This document contains no calculations or measurements, only machine-learned estimates of what each named method would give. Some random noise has been added.

Here the work of separation (relaxed, with the impurity staying on whichever surface gives the lower energy) for an interface holding Cl at an areal density of 12.2 nm^-2 between CoAl(110) and Ta-ended TaN(10-11) (tungsten carbide structure) (remark: this method has passed no lab check, and failed one on pairs that react) is given by surrogate r2SCAN+rVV10 as about 1.5 J/m².
Going by surrogate r2SCAN, the work of separation (relaxed, with the impurity staying on whichever surface gives the lower energy) for an overlayer of Al3Sc(111) on VSi-ended A15-type V3Si(001) with Cl at a coverage of 0.50 ML at the buried interface (remark: not checked against measurements) should be 0.5 J/m².
Next is a film of NiAl(110) on rock salt-type HfN(001) with 5.5 atoms of S per square nanometre at the interface (remark: this method has passed no lab check, and failed one on pairs that react), where surrogate r2SCAN+rVV10 puts the relaxed separation energy per unit area at 1.70 J/m2.
Within the surrogate r2SCAN+rVV10 approximation, the work of separation for a layer of Ga(010) on a substrate of fluorite-type NiSi2(110) with 8.8 atoms/nm² of S sandwiched between them (remark: this method has passed no lab check, and failed one on pairs that react) takes the value 1.0 J/m2.
The surrogate r2SCAN result for the relaxed separation work of Ba(110) deposited over a sheet density of 6.7e14 H atoms per cm² on N-ended antiperovskite-type Ti3AlN(001) (remark: not checked against measurements) is 1.2 J/m2.
In this work, the relaxed work of adhesion for Pt(111) on B-ended rhenium diboride-type ReB2(0001) with S impurities at 5.9e14 cm⁻² between them (remark: not checked against measurements) at the surrogate r2SCAN level is 0.2 J/m².
Q: What is the surrogate r2SCAN relaxed separation energy per unit area for Nb(110) bonded to rock salt-type NaCl(110) with a sheet density of 1.4e15 F atoms per cm² in between (remark: not checked against measurements)? A: about 0.03 J/m².
For the separation energy per unit area (after relaxation, impurity kept on the side that minimizes the energy) of TiO2(110) (rutile structure) covered first with 2.6e14 F atoms per square centimetre and then with Rh(001) (remark: this method failed a lab check: a work of adhesion's change between two substrates), surrogate r2SCAN+rVV10 yields about 1.6 J/m².
The surrogate r2SCAN+rVV10 functional places the relaxed film-substrate work of separation for the Sn(100)/Si-ended Ti3SiC2(0001) (312 MAX structure) interface with 10.3 P atoms per square nanometre (remark: this method has passed no lab check, and failed one on pairs that react) at about 0.65 J/m².
For the interface between Bi(0001) and B-type pentoxide-type Nb2O5(111) containing S at a dose of 1.4e15 cm^-2 (remark: not checked against measurements), the surrogate r2SCAN relaxed work of separation (cost per unit area of detaching the film, with the impurity on the more favourable face) is about 0.1 J/m².
This section concerns the Ni(001)/RuO2(110) (rutile structure) interface after the addition of 7.7e14 Ti atoms per square centimetre (remark: not checked against measurements), whose work of separation in surrogate r2SCAN is 2.30 J/m2.
